| formula | symmetry | theory | heat of formation [eV atom⁻¹] |
|---|---|---|---|
| RuNi3Ga12Al16 | Pmm2 | ML-r²SCAN | -0.2 |